Estimated by a model fitted to DFT

* tetragonal CuAl$_{2}$(101) covered by CsCl-type YbPd(110): surrogate r2SCAN+rVV10 work of separation 2.47 J/m²
* Fm-3m TaC(100) on I4/m Ta4N5(001): surrogate r2SCAN+rVV10 work of separation 3.63 J/m²
* fcc Pd(110) covered by cubic Mo$_{3}$Ge(110): surrogate r2SCAN+rVV10 work of separation 5.53 J/m²
* orthorhombic Cu$_{2}$SnTe$_{3}$(101) covered by CsCl-type YbIn(100): surrogate r2SCAN+rVV10 work of separation 1.5 J/m²
* fcc Ag(111) covered by 413 MAX phase AlTi$_{4}$N$_{3}$(0001): surrogate r2SCAN+rVV10 work of separation 3.62 J/m²
* TaN(10$\bar{1}$0) [P$\bar{6}$2m] covered by C15 YRh$_{2}$(111): surrogate r2SCAN+rVV10 work of separation 4.24 J/m²
* tetragonal AgYTe$_{2}$(001) covered by cubic Nb$_{3}$Al$_{2}$C(100): surrogate r2SCAN+rVV10 (remark: this method failed a lab check: work of separation) work of separation 1.75 J/m²
* Fd-3m Si(100) on I-4 ZnAl2Se4(001): surrogate r2SCAN+rVV10 work of separation 0.94 J/m²
* trigonal La$_{2}$O$_{3}$(0001) covered by cubic RuSi(100): surrogate r2SCAN+rVV10 work of separation 1.45 J/m²
* tetragonal Bi$_{2}$O$_{2}$Se(112) covered by orthorhombic Pd$_{7}$Se$_{4}$(100): surrogate r2SCAN+rVV10 (remark: this method failed a lab check: work of separation) work of separation 1.21 J/m²
* I4/m Nb5Te4(110) on Cmc21 WP2(111): surrogate r2SCAN+rVV10 work of separation 1.17 J/m²
* Imm2 Cu2GeTe3(010) on R-3m CaCN2(01-12): surrogate r2SCAN+rVV10 (remark: this method failed a lab check: work of separation) work of separation 0.34 J/m²
* B2 VTc(110) covered by tetragonal TiAl$_{3}$(101): surrogate r2SCAN+rVV10 work of separation 4.07 J/m²
* cubic LaZn(110) covered by cubic YH$_{2}$(110): surrogate r2SCAN+rVV10 work of separation 2.08 J/m²
* trigonal Ce$_{2}$N$_{2}$Se(01$\bar{1}$1) covered by cubic NiAl(110): surrogate r2SCAN+rVV10 (remark: this method failed a lab check: work of separation) work of separation 1.58 J/m²
* Zr(0001) on LiTaO3(11−20) (lithium niobate structure): surrogate r2SCAN+rVV10 (remark: this method failed a lab check: a work of adhesion's change between two substrates) work of separation 2.52 J/m²
* TiSi2-type RuAl$_{2}$(001) covered by rhombohedral RbLuS$_{2}$(0001): surrogate r2SCAN+rVV10 work of separation 0.35 J/m²
* tetragonal Ba$_{2}$SnO$_{4}$(001) covered by β′-NbRu(111): surrogate r2SCAN+rVV10 (remark: this method failed a lab check: work of separation) work of separation 2.09 J/m²
* orthorhombic FeAl$_{3}$Si$_{2}$(001) covered by tetragonal TaMoN(001): surrogate r2SCAN+rVV10 work of separation 2.24 J/m²
* wolframite InNbO$_{4}$(110) covered by bcc Ra(100): surrogate r2SCAN+rVV10 (remark: this method failed a lab check: work of separation) work of separation 2.29 J/m²
* tetragonal Zr$_{3}$Te(110) covered by hexagonal NbN(10$\bar{1}$1): surrogate r2SCAN+rVV10 work of separation 4.12 J/m²
* cubic Li$_{2}$S(110) covered by orthorhombic SrNbO$_{3}$(100): surrogate r2SCAN+rVV10 (remark: this method failed a lab check: work of separation) work of separation 1.3 J/m²
* tetragonal BiOCl(001) covered by tetragonal Sr$_{4}$As$_{2}$O(001): surrogate r2SCAN+rVV10 work of separation 0.42 J/m²
* tetragonal AlGaAs$_{2}$(100) [zincblende (110)] covered by Chevrel-phase Mo$_{3}$Te$_{4}$(11$\bar{2}$0): surrogate r2SCAN+rVV10 (remark: this method failed a lab check: work of separation) work of separation 0.6 J/m²